# ML estimates for materials that may not exist (not first-principles results)

crystal, space group, case, functional, remark, result
Si0.62Zr0.16Al0.11Y0.11O0.91N0.66 glass, -, -, ML-r2SCAN+rVV10, a learned potential made the glass, Young's modulus 139 GPa
ordered Mg0.5Zn0.5Al, P4mm, -, ML-r2SCAN, -, predicted energy band gap 0.00 eV
Zr32IrTe31, Cm, -, ML-r2SCAN, -, bulk modulus K 89 GPa
Sc (scandium), Im-3m, dilute Ru impurity, ML-r2SCAN, -, solution energy relative to the elemental solute -0.73 eV